Sr2CrO4(IO3)2·H2O in P21/c by ML-HSE06 => estimated electronic band gap 4.41 eV
Ga0.625In0.375As–Al0.625Ga0.375As0.625Sb0.375 heterointerface, strained to GaAs (001) by ML-HSE06 + SOC (remark: this method failed a lab check) => ΔE_c (Al0.625Ga0.375As0.625Sb0.375 relative to In0.375Ga0.625As) 0.58 eV